Estimated by a model fitted to DFT

1. α-quartz SiO2, complex formed by a boron-on-silicon substitution and a beryllium-on-silicon substitution (B(Si)–Be(Si)): ML-estimated HSE06 (remark: shallow levels aren't counted) transition level above valence band (+1/0) 0.19 eV
2. Si-I, complex formed by an interstitial copper atom and an interstitial nitrogen atom (Cu(i)–N(i)): surrogate HSE06 (remark: shallow levels aren't counted) transition level above valence band (+1/0) 0.14 eV
3. MgO (Fm-3m), complex formed by a silver-on-magnesium substitution and a chlorine-on-oxygen substitution (Ag(Mg)–Cl(O)): ML-HSE06 (remark: shallow levels aren't counted) transition level above valence band (+2/+1) 0.27 eV
4. wurtzite ZnO, complex formed by a phosphorus-on-oxygen substitution and a titanium-on-zinc substitution (P(O)–Ti(Zn)): ML-HSE06 (remark: shallow levels aren't counted) transition level above valence band (+2/+1) 0.34 eV
5. theta-Al2O3, complex formed by a lanthanum-on-aluminum substitution and an aluminum vacancy (La(Al)–V(Al)): ML-estimated HSE06 (remark: shallow levels aren't counted) transition level above valence band (-1/-2) 2.28 eV
6. hexagonal La2O3, complex formed by an interstitial copper atom and an interstitial vanadium atom: surrogate HSE06 (remark: shallow levels aren't counted) transition level above valence band (-1/-2) 4.84 eV
7. 4H-SiC (P63mc), Bi on Si's site next to Sn on Si's site: ML-predicted HSE06 (remark: shallow levels aren't counted) transition level above valence band (+1/-1) 2.41 eV
8. wurtzite GaN (P6_3mc), complex formed by a scandium-on-gallium substitution and a titanium-on-gallium substitution (Sc(Ga)–Ti(Ga)): ML-estimated HSE06 (remark: shallow levels aren't counted) transition level above valence band (+1/0) 2.85 eV
9. bixbyite In2O3 (Ia-3), As on O's site next to Mo on In's site: ML-predicted HSE06 (remark: shallow levels aren't counted) transition level above valence band (+8/+6) 0.51 eV
10. anatase (TiO2), complex formed by an interstitial chlorine atom and an interstitial fluorine atom (Cl(i)–F(i)): ML-HSE06 (remark: shallow levels aren't counted) transition level above valence band (+1/0) 1.06 eV
11. monoclinic HfO2, complex formed by a tungsten-on-hafnium substitution and an interstitial potassium atom (W(Hf)–K(i)): surrogate HSE06 (remark: shallow levels aren't counted) transition level above valence band (-2/-3) 5.56 eV
12. monoclinic ZrO2 (P2_1/c), complex formed by a beryllium-on-zirconium substitution and a strontium-on-zirconium substitution (Be(Zr)–Sr(Zr)): ML-HSE06 (remark: shallow levels aren't counted) transition level above valence band (-2/-4) 2.29 eV
13. beta-Ga2O3 (C2/m), complex formed by a hafnium-on-gallium substitution and an interstitial beryllium atom (Hf(Ga)–Be(i)): ML-HSE06 (remark: shallow levels aren't counted) transition level above valence band (+3/+1) 3.61 eV
14. ordered Hf0.5Zr0.5O2 (Pc), complex formed by an iron-on-zirconium substitution and a hafnium vacancy (Fe(Zr)–V(Hf)), ordered alloy phase: ML-HSE06 (remark: shallow levels aren't counted) transition level above valence band (-5/-6) 3.85 eV
15. sphalerite ZnTe, complex formed by a silicon-on-zinc substitution and a zinc antisite on the tellurium site (Si(Zn)–Zn(Te)): surrogate HSE06 (remark: shallow levels aren't counted) transition level above valence band (+3/+2) 0.45 eV
16. 2H-WSe2 (P63/mmc), As on Se's site next to Ni on W's site: ML-HSE06 (remark: shallow levels aren't counted) transition level above valence band (+1/0) 0 eV
17. cubic BAs, complex formed by an arsenic antisite on the boron site and a manganese-on-boron substitution (As(B)–Mn(B)): ML-predicted HSE06 (remark: shallow levels aren't counted) transition level above valence band (+2/+1) 0.79 eV
18. zinc-blende Si0.5Ge0.5, complex formed by an interstitial fluorine atom and an interstitial vanadium atom, ordered alloy phase: ML-predicted HSE06 (remark: shallow levels aren't counted) transition level above valence band (+1/0) 0.56 eV
19. cubic CaF2, complex formed by a chlorine-on-fluorine substitution and a lithium-on-calcium substitution (Cl(F)–Li(Ca)): ML-HSE06 (remark: shallow levels aren't counted) transition level above valence band (+1/0) 1.92 eV
20. HfSiO4 (I41/amd), Fe on Si's site next to Ti on Hf's site: ML-HSE06 (remark: shallow levels aren't counted) transition level above valence band (-2/-3) 5.07 eV
21. wurtzite AlN, complex formed by a gallium-on-aluminum substitution and an interstitial beryllium atom (Ga(Al)–Be(i)): ML-predicted HSE06 (remark: shallow levels aren't counted) transition level above valence band (+2/0) 3.79 eV
22. hexagonal BN, complex formed by a boron vacancy and an interstitial iron atom (V(B)–Fe(i)): surrogate HSE06 (remark: shallow levels aren't counted) transition level above valence band (0/-1) 2.33 eV
23. rutile SnO2 (P42/mnm), Mg on Sn's site next to Ti on Sn's site: estimated HSE06 (remark: shallow levels aren't counted) transition level above valence band (0/-1) 1.06 eV